Estimates for ideal, clean interfaces

Compound	Method	Remark	Work of separation [J/m²]
P6₃/mmc NiSb(10-10)/Pm-3m PaIr₃(111) stack	surrogate r²SCAN+rVV10	-	2.5
Fm-3m Au(100)/P-3m1 BaMg₂Bi₂(10-11) stack	surrogate r²SCAN+rVV10	this method failed a lab check: work of separation	1.4
Fm-3m Ag(100) on P63/mmc Hf2S(0001)	surrogate r²SCAN+rVV10	-	3.3
Im-3m Ta(110) on C2/m Pt3Si(10-1)	surrogate r²SCAN+rVV10	-	4.4
P6₃/mmc Hf(10-11)/P-3m1 BaMg₂Sb₂(0001) stack	surrogate r²SCAN+rVV10	this method failed a lab check: work of separation	1.7
P6₃mc CdBr₂(0001)/R-3m NaYS₂(0001) stack	surrogate r²SCAN+rVV10	-	0.3
Pm-3m VRh₃(110)/R-3 Y₆WO₁₂(10-11) stack	surrogate r²SCAN+rVV10	this method failed a lab check: work of separation	2.3
I4₁/a BaMoO₄(101)/R-3m Ba₃P₂O₈(01-15) stack	surrogate r²SCAN+rVV10	-	0.7
Fm-3m BaTe(100)/Fdd2 Au₂O₃(100) stack	surrogate r²SCAN+rVV10	-	1.7
Fm-3m Ar(111)/R-3m RbSmS₂(0001) stack	surrogate r²SCAN+rVV10	-	0.1
Sn(100) on CaWO4(112) (scheelite structure)	surrogate r²SCAN+rVV10	this method failed a lab check: a work of adhesion's change between two substrates	0.5
Cmcm NiB(110)/I4₁/amd Mo₂N(100) stack	surrogate r²SCAN+rVV10	-	3.3
Pm-3m ZrIr3(111) on P63/mmc Sm(0001)	surrogate r²SCAN+rVV10	-	4
Pnma NiSi(011)/P6₃/mmc La(0001) stack	surrogate r²SCAN+rVV10	-	3.2
I4/mcm Mo5Si3(110) on P-6m2 WC(11-20)	surrogate r²SCAN+rVV10	-	4.5
Fm-3m Ir(110) on Fd-3m Ag2MoO4(110)	surrogate r²SCAN+rVV10	this method failed a lab check: work of separation	2.3